# Learned estimates of DFT results (not calculations)

Calculations on Cl on O's site in Mg4Nb2O9 in P-3c1 with ML-r2SCAN with HSE06 band edges (remark: further charges may be stable) yield a (+/0) donor level above the valence band of 4.22 eV.

With ML-r²SCAN, we obtain for NiRu2Sb2 in P-3m1 a formation energy of 0.01 eV/atom.